Provenance: each value below was estimated by a machine-learned model emulating the named method, and none was calculated or measured. Some random noise has been added.

When the Sn(100)/VC(001) (rock salt structure) interface after the addition of 1.0e15 F atoms per square centimetre (remark: not checked against measurements) is treated with ML-r2SCAN, the relaxed separation work (lower of the values for leaving the impurity on the film or on the substrate) is about 0.2 J/m².
For Ni(001) in contact with SrF2(111) (fluorite structure) across an interface containing Cl at a coverage of 3/4 ML (remark: this method failed a lab check: a work of adhesion's change between two substrates), the ML-r2SCAN+rVV10 work of separation (relaxed, with the impurity staying on whichever surface gives the lower energy) is about 0.4 J/m2.
The ML-r2SCAN data give the work of separation (relaxed separated slabs minus the joined interface, per unit area, with the impurity on its preferred side) for the Pb(001)/C40-type TaSi2(10-11) interface with Mg at an areal density of 13.5 nm^-2 (remark: not checked against measurements) as 1.1 J/m².
Using ML-r2SCAN+rVV10, we find that the work of adhesion (energy per area to part the interface into relaxed surfaces, leaving the impurity where the energy is lower) for Rh(111)/LiF(001) (rock salt structure) with B at 1/3 monolayer coverage between film and substrate (remark: this method failed a lab check: a work of adhesion's change between two substrates) is 0.7 J/m2.
The ML-r2SCAN+rVV10 relaxed work of separation (cost per unit area of detaching the film, with the impurity on the more favourable face) for Sn(100) deposited over 1.4e15 atoms/cm² of Cl on Co-ended CoSi(111) (FeSi structure) (remark: this method has passed no lab check, and failed one on pairs that react) is about 1.05 J/m2.
ML-r2SCAN+rVV10 | Co(0001) bonded to Ga2O3(100) (β-gallia structure) with 13.3 S atoms per square nanometre in between (remark: this method failed a lab check: a work of adhesion's change between two substrates) | relaxed separation energy per unit area | about 0.3 J/m2
